Values estimated by a neural network.

Calculations on MgYRh2Sn4 in Immm with ML-r2SCAN yield a free-carrier plasma frequency of 3.28 eV. With ML-r2SCAN+rVV10, we obtain for a Ba2PtH6(130) slab in Cmce a surface energy σ of 0.56 J m-2. With ML-HSE06, we obtain for non-crystalline Si-Ta-O-N (cation ratio Si:Ta = 61:39, N/(N+O) = 0.11) (remark: a learned potential made the glass) an estimated band gap including tail states of 3.97 eV. Calculations on La2Ga2Pb3 in C2/m with ML-r2SCAN yield an incompressibility of 52 GPa. With ML-HSE06, we obtain for HgNbSe3 in P4/nmm an estimated electronic band gap of 0.00 eV. With ML-r2SCAN, we obtain for a neutral Ba vacancy defect (VBa) in BaMgZnP2 in Pnma (Ba-rich) a formation energy of 4.70 eV. With ML-r2SCAN+rVV10, we obtain for Co(0001) on TaSi2(0001) (C40 structure) (remark: this method failed a lab check) a W_sep of 4.69 J m-2. Calculations on the GaAs1−xPx (x = 0.125)/In0.25Al0.625Ga0.125As heterojunction grown on GaSb(110) with ML-HSE06 + spin-orbit coupling (remark: this method failed a lab check) yield a band offset CBM(In0.25Al0.625Ga0.125As) − CBM(GaAs0.875P0.125) of 0.55 eV. With ML-r2SCAN, we obtain for a film of Au3Cu on Si(111), with Ba segregated at the interface an interfacial energy per unit area (γ_int) of 0.22 J m-2. Calculations on the NaSbO3/SrSnO3 heterojunction grown on KTaO3(001) with an ML model of a dielectric-dependent hybrid + spin-orbit coupling (remark: this method failed a lab check) yield a band offset VBM(NaSbO3) − VBM(SrSnO3) of 0.06 eV. Calculations on Si on Al's site in AlVO4 in P-1 with ML-r2SCAN with HSE06 band edges (remark: further charges may be stable) yield a (+/0) defect level above the top of the valence band of 3.55 eV. Calculations on NiAu2F8 in P2_1/c with ML-r2SCAN (remark: without LO-TO splitting) yield a highest optical phonon frequency at Γ of 637 cm⁻¹. With ML-r2SCAN with HSE06 band edges, we obtain for an Y vacancy defect (VY) in CeYAsO2 in I4mm (in the growth limit that most favours this defect) (remark: further charges may be stable) a formation energy for EF in the middle of the band gap of 2.66 eV. With ML-r2SCAN+rVV10, we obtain for non-crystalline Si0.61B0.21Hf0.18Ox (remark: a learned potential made the glass) a density of 3.26 g cm⁻³. Calculations on a NdMn3CoSbPd(10-12) slab in P6_3/mmc with ML-r2SCAN yield a work function φ of 3.68 eV. With ML-r2SCAN+rVV10, we obtain for Nd2O2S(01-11) [P-3m1] grown on BN(0001) [P6_3/mmc] (remark: this method failed a lab check) a W_sep of 0.38 J m-2.